Predictions of a model fitted to DFT (not first-principles results).

an ML model of a dielectric-dependent hybrid + spin-orbit coupling run on CaSnO3/LaAl0.25Ga0.75O3 interface (substrate: BiAl0.25Sc0.75O3(001)) (remark: this method failed a lab check) finished: valence band offset of CaSnO3 with respect to LaAl0.25Ga0.75O3 = -0.78 eV
an ML model of a dielectric-dependent hybrid + spin-orbit coupling run on β-AlIn0.25Ga0.75O3/β-Al0.5In0.25Ga1.25O3 on β-In0.25Ga1.75O3(010) (remark: this method failed a lab check) finished: valence band offset of β-AlIn0.25Ga0.75O3 with respect to β-Al0.5In0.25Ga1.25O3 = -0.17 eV
an ML model of a dielectric-dependent hybrid + spin-orbit coupling run on BaZr0.5Sn0.5O3/LaScO3 interface (substrate: NaTa0.25Nb0.75O3(001)) (remark: this method failed a lab check) finished: valence band offset of BaZr0.5Sn0.5O3 with respect to LaScO3 = -0.62 eV
an ML model of a dielectric-dependent hybrid + spin-orbit coupling run on LaScO3/YGa0.5In0.5O3 interface (substrate: KTaO3(001)) (remark: this method failed a lab check) finished: valence band offset of LaScO3 with respect to YGa0.5In0.5O3 = 0.09 eV